Estimates for ideal, clean interfaces

Task: estimate the surrogate r2SCAN+rVV10 result for Mg2Ge (111) [Fm-3m]/RbLuS2 (10-14) [R-3m].
Answer: W_sep 0.67 J m-2

Task: estimate the surrogate r2SCAN+rVV10 result for YSi2 (001) [I4_1/amd]/TbZn (100) [Pm-3m].
Answer: W_sep 2.76 J m-2

Task: estimate the surrogate r2SCAN+rVV10 result for Co (10-10) [P6_3/mmc]/TiAl (110) [P4/mmm].
Answer: W_sep 4.17 J m-2

Task: estimate the surrogate r2SCAN+rVV10 result for TiRe (110) [Pm-3m]/Ca4P2O (001) [I4/mmm] (remark: this method failed a lab check: work of separation).
Answer: W_sep 1.83 J m-2